{"formula": "LiRb3Ir2O6", "sg": "C2/m, no. 12", "xc": "ML-r2SCAN", "absorption of a small sphere in water (400 to 700 nm) [μm²/μm³]": 5.62}
{"formula": "Sb2H9C6Cl3O6", "sg": "P2_1, no. 4", "xc": "ML-r2SCAN+rVV10", "hole density of states mass [m_e]": 5.9}
{"formula": "Pb5Hf4SnO15", "sg": "Pc", "xc": "ML-r2SCAN", "largest longitudinal d [pC/N]": 25.5}
{"formula": "CaPd12Sn3", "sg": "P4/mmm, no. 123", "xc": "ML-r2SCAN", "interband ε2 (1.25 eV)": 43.3}
{"formula": "Nd3YO6", "sg": "R-3, no. 148", "case": "neutral V_Nd, neodymium-rich environment", "xc": "ML-r2SCAN", "remark": "4f moments left out", "change of net moment [μB]": 1.04}
{"formula": "GeSb2S6", "sg": "R3", "xc": "ML-r2SCAN+rVV10", "elastic constant (C13) [GPa]": 8}
{"formula": "YOF", "sg": "P4/nmm, no. 129", "case": "N_O, Δμ at the growth limit of lowest defect ΔHf", "xc": "ML-r2SCAN with HSE06 band edges", "remark": "further charges may be stable", "formation energy with Fermi level at valence band top (charge +2) [eV]": -1.98}
{"formula": "BaNbN", "sg": "P3m1", "xc": "ML-r2SCAN+rVV10", "lowest plasma frequency [eV]": 1.50}